Estimates, from a fitted model

Columns: ML-estimated fundamental band gap [eV]; ML-estimated Debye temperature θ_D [K]; ML-estimated volume per atom [Å^3]; ML-estimated bulk modulus [GPa]; ML-estimated shear modulus μ [GPa]
CsMnP₂O₇ 2.43, 340, 14.9, 39.7, 26
Lu₀.₆₈Tb₀.₃₂VO₄ (I4₁/amd) 3.61, 410, 13.2, 137, 53
Ca₂ZnP₂ (Cmc2₁) 1.89, 400, 22, 59, 38
Ga₁.₇Cu₀.₈₈S₂.₁₂ 2.16, 310, 19.4, 66, 32
C₀.₂N₀.₈ 4.62, 280, 12.5, 10.7, 7.2
AgSb(HfS₃)₂ 1.53, 220, 22, 46.5, 23
CuBiOCl2 1.72, 210, 18.9, 51, 21
CdNa₂(PS₃)₂ 3.08, 220, 23, 25.5, 12
CsZnGaTe3 (Cmcm) 1.77, 150, 36, 17.8, 11
Sr₃Al₂I₂O₅ 5.02, 290, 20, 56, 29
Rb2Sn2Hg3S6O2 2.48, 160, 26, 25.6, 13
Ga₀.₉Al₀.₁Sb 0.84, 270, 29, 57, 33
Li₀.₄Na₁.₆SOsO₆ 1.88, 360, 12.2, 55, 27
Sr₂GeS₄ 3.11, 260, 25, 39.0, 19
Zn₃Se₂Cl₂O₆ 4.64, 270, 16.2, 34.5, 19
Ga₁.₇₄Sb₀.₂₆Te₀.₀₃ 0.79, 240, 22, 54, 27